# Approximate values from a learned model for materials that may not exist (not calculations)

ML-HSE06 with spin-orbit coupling where it matters, averaged at 300 K run on Ca₃Zr₄ZnO₁₂ (calcium zirconium zinc oxide) [Amm2] finished: mean hole mass in HSE06 = 2.36 mₑ
ML-r2SCAN run on Sc-Zr-Ir compound Sc₂Zr₃Ir₃ [Immm] finished: predicted band gap = 0.00 eV
ML-r2SCAN run on K₃Y₂HfS₆ (potassium yttrium hafnium sulfide) [C2/m], (533̄) surface plane finished: surface energy = 0.45 J/m²
ML-r2SCAN run on Cr₂GaAgTe₂S₃ [R3m], neutral Te vacancy, Te-rich chemical potentials finished: defect formation energy = 1.34 eV
ML-r2SCAN run on AlSi₆ (aluminum silicide) [I4₁/amd] finished: predicted band gap = 0.00 eV
ML-HSE06 run on Lu₇Ru₂S₂ (lutetium ruthenium sulfide) [Imm2] finished: predicted band gap = 0.00 eV
ML-r2SCAN+U run on SrAl₂Ga₂O₇ (strontium aluminum gallium oxide) [I4/mmm] finished: mean electron mass = 0.36 electron masses
ML-r2SCAN run on Sc-Mn-Fe-Ir compound Sc₃MnFe₁₀Ir₄ [P4̄m2] finished: plasma frequency = 2.90 eV
ML-r2SCAN+rVV10 with HSE06 band edges run on Ge (110) [Fd3̄m]/CdO (100) [Fm3̄m] heterojunction finished: valence offset (film less substrate) = 1.85 eV
ML-HSE06 run on ordered AlAs₀.₈₇₅P₀.₁₂₅ [F4̄3m], P on the Al site (remark: further charges may be stable) finished: transition level above valence band (+1/0) = 1.28 eV
ML-r2SCAN run on Sc₄HfN₅ (scandium hafnium nitride) [Immm], (105) surface plane finished: work function = 2.27 eV
ML-r2SCAN run on Sr2Sn3Pd6 [Pm] finished: resistivity at 300 K = 42.2 μΩ cm
ML-r2SCAN+rVV10 run on Ge₀.₈₃Ga₀.₁Zn₀.₀₇O₁.₈₈ glass (remark: a learned potential made the glass) finished: density = 3.88 g/cm³
ML-r2SCAN+rVV10 with HSE06 band edges run on 1L MoSSe (Se side down) contacted by Ta₂Se (remark: this method failed a lab check) finished: electron barrier = 0.41 eV
ML-r2SCAN with hybrid band edges run on interface between B₀.₇Ga₀.₃O₁.₅ and 4H-SiC (remark: a learned potential made the glass; this method failed a lab check) finished: electron barrier = 1.51 eV
ML-r2SCAN run on ordered Ba₀.₇₅Sr₅.₂₅CaMg [P222₁] finished: predicted band gap = 0.00 eV
ML-r2SCAN run on ZrScTi₃N₅ (zirconium scandium titanium nitride) [Amm2] finished: shear modulus = 182 GPa
ML-r2SCAN run on MoRh3 [Pm-3m], Mo and Rh on each other's sites, charge: 0 finished: energy to exchange two nearby atoms = 1.12 eV
ML-r2SCAN run on Y-Au compound YAu₃ [P3m1], neutral Au vacancy, Au-rich chemical potentials finished: defect formation energy = 0.65 eV
ML-r2SCAN run on PtAu [P4/mmm], (111) surface finished: work function = 5.46 eV
ML-PBEsol+SOC run on La-Fe-Bi compound La₃Fe₃Bi₄ [F4̄3m] finished: resistivity at 300 K = 202 μΩ cm
ML-r2SCAN run on Ba3Ca2CdW2O12 [C2/m] finished: hole mass = 3.3 m_e
ML-r2SCAN+rVV10 with HSE06 band edges run on CuSbS₂ (001) [Pnma]/Na₂HgO₂ (001) [I4/mmm] heterojunction finished: valence offset (film less substrate) = 0.21 eV
ML-HSE06 run on KZnAs (potassium zinc arsenide) [P6̄m2], (101̄2) surface plane, from the bulk band edges finished: ionization potential = 3.76 eV
ML-r2SCAN+rVV10 with HSE06 band edges run on KLaTe₂ (potassium lanthanum telluride) [R3̄m], H interstitial, at the allowed chemical potentials that minimize its formation energy (remark: further charges may be stable) finished: formation energy with Fermi level in mid gap = 1.83 eV
ML-r2SCAN run on ZnPCuS3 [P21/m] finished: mean electron mass = 0.69 electron masses
ML-r2SCAN run on film of NiTi on ZrO₂, with 7 interfacial O atoms per nm² (remark: a learned potential made the glass) finished: unrelaxed work of separation = 3.90 J/m²
ML-r2SCAN and HSE06 run on SrAg₂F₆ (strontium silver fluoride) [P2₁/m] finished: static permittivity = 7.0
ML-HSE06 with spin-orbit coupling where it matters, averaged at 300 K, over all directions run on ordered Si₀.₅Sn₀.₅As [I4̄2d] finished: mean hole mass in HSE06 = 0.262 mₑ
ML-r2SCAN+rVV10 with HSE06 band edges run on BaTiO₃ (100) [Amm2] covered by CoSi₂ (111) [Fm3̄m] (remark: this method failed a lab check) finished: electron barrier = 0.24 eV
ML-HSE06 run on Bi₆O₁₃ (bismuth oxide) [P2₁/m] finished: predicted band gap = 1.81 eV
ML-HSE06 run on C₂H₅KO₆P₂Zn [P2], N on the O site (remark: further charges may be stable) finished: transition level above valence band (+1/0) = 0.42 eV